At the ML-r2SCAN+rVV10 level, F2AuTlSe5 in Cmc21 shows a distance to the next conduction band of 0.29 eV.
According to ML-HSE06, triclinic Ba4Fe5Al3O16 in P1, #1 has a lead of parallel spins over the best other order of -195 meV per magnetic atom.
According to ML-r²SCAN, hexagonal Ti4GaC2Bi in P-6m2, #187 has a reflectance (633 nm) of 53.0 %.
According to ML-r2SCAN+rVV10, tetragonal Li2UHgBi2 in P-4m2, #115 has a density of 9.5 g/cm³.
According to ML-r²SCAN, monoclinic V2SiS5 in C2/c, #15 has a predicted least direct gap of 0.43 eV.
According to ML-r2SCAN+rVV10 shifted to the HSE06 gap, triclinic C12H12Cl4As2Zr in P-1, #2 has a refractive index at long wavelengths of 1.93.
According to ML-r²SCAN, Ca4La4AuF3 in I4mm has a universal anisotropy index of 0.41.
At the ML-r2SCAN+U level, monoclinic GaMnVSe6 in Pc, #7 shows a vibrational free energy (1000 K) of -411 meV/atom.